{"compound": "RbKHgO2", "space_group": "I4mm", "method": "ML-r2SCAN", "mh* [m_e]": 3.7}
{"compound": "Na3Ti3Cr2RhO12", "space_group": "P2_1/m", "method": "ML-HSE06", "predicted band gap Eg [eV]": 3.30}
{"compound": "monolayer ZrSe2 on PtTe", "method": "ML-r2SCAN+rVV10 with HSE06 band edges", "remark": "this method failed a lab check", "Schottky barrier Φn [eV]": 0.24}
{"compound": "Zr3CdO(01-15) surface", "space_group": "R-3m", "method": "ML-r2SCAN", "E_surf [J m-2]": 1.52}
{"compound": "Ca2CrTaO6", "space_group": "P2_1/m", "method": "ML-r2SCAN+U and PBEsol+U", "electronic dielectric constant": 5.37}
{"compound": "amorphous Nb2O5-doped TiO2 (8.7 mol% Nb2O5)", "method": "ML-r2SCAN", "remark": "a learned potential made the glass", "static dielectric constant": 31.6}
{"compound": "a-LuPrO3/Si interface", "method": "ML-r2SCAN with hybrid band edges", "remark": "a learned potential made the glass; this method failed a lab check; 4f levels left out", "electron tunneling barrier [eV]": 1.73}
{"compound": "lanthanum scandate", "space_group": "R-3c", "method": "ML-HSE06", "electronic dielectric constant": 4.33}
{"compound": "AgMg2GaTe4", "space_group": "I-4", "method": "ML-HSE06 with spin-orbit coupling where it matters, averaged at 300 K, over all directions", "avg. mh* at the HSE06 level [m_e]": 0.66}
{"compound": "Si32As16Ru3Pt21", "space_group": "P4mm", "method": "ML-r2SCAN", "shear modulus of elasticity [GPa]": 72}
{"compound": "Na8Zr4AsN7", "space_group": "P3m1", "method": "ML-r2SCAN", "enthalpy of formation [eV per atom]": -0.93}
{"compound": "Na4Zn3V3O12Cl", "space_group": "P6_3", "system": "O_{i} defect", "method": "ML-DD-RSH-CAM", "remark": "further charges may be stable", "charge-state transition level (+1/0) referenced to the VBM [eV]": 2.60}
{"compound": "Cs3AsO3S", "space_group": "P2_1/m", "method": "ML-r2SCAN", "mh* [m_e]": 12.0}
{"compound": "KSbO3/Ca0.5Pb0.5Sn0.5Ti0.5O3 on LaGaO3(001)", "method": "an ML model of a dielectric-dependent hybrid + SOC", "remark": "this method failed a lab check", "conduction band discontinuity ΔEc (positive if higher in Ca0.5Pb0.5Sn0.5Ti0.5O3) [eV]": 3.21}
{"compound": "CaCrO4", "space_group": "Cmcm", "method": "ML-r2SCAN", "electronic contribution to the dielectric constant from r2SCAN": 3.35}
{"compound": "LiBiS2", "space_group": "I41/amd", "method": "ML-r2SCAN", "remark": "without LO-TO splitting", "ω_max(Γ) [cm⁻¹]": 239}
{"compound": "Tl2SnI4", "space_group": "Cmmm", "method": "ML-r2SCAN+rVV10", "enthalpy of formation [eV per atom]": -0.62}
{"compound": "LiAl2VN4", "space_group": "Cmmm", "system": "single Li ↔ Al site swap, charge: 0", "method": "ML-r2SCAN", "antisite pair formation energy (nearby sites) [eV]": 0.41}
{"compound": "In0.6875Al0.0625Ga0.25As/In0.1875Al0.75Ga0.0625As0.6875Sb0.3125 on GaAs(001)", "method": "ML-HSE06 + SOC", "remark": "this method failed a lab check", "conduction band discontinuity ΔEc (positive if higher in In0.1875Al0.75Ga0.0625As0.6875Sb0.3125) [eV]": 0.61}
{"compound": "Zr3Ru electrode on a-Al2O3", "method": "ML-r2SCAN", "remark": "a learned potential made the glass; this method failed a lab check", "Φm,eff [eV]": 3.66}
{"compound": "α-silicon nitride-structured Si3N4 (10−10) covered by In (101)", "method": "ML-r2SCAN+rVV10", "remark": "this method failed a lab check", "work of separation W_sep [J m-2]": 1.50}
{"compound": "film of monoclinic Y2SiO5 (11-1) on SiC (100) [F-43m]", "method": "ML-r2SCAN+rVV10", "remark": "this method failed a lab check", "work of separation W_sep [J m-2]": 2.37}
{"compound": "WPd4", "space_group": "I4/m", "system": "Pd and W on each other's sites, charge: 0", "method": "ML-r2SCAN", "antisite pair formation energy (nearby sites) [eV]": 0.75}
{"compound": "andalusite (Al2SiO5)", "system": "single Al ↔ Si site swap, charge: 0", "method": "ML-r2SCAN", "antisite pair formation energy (nearby sites) [eV]": 1.07}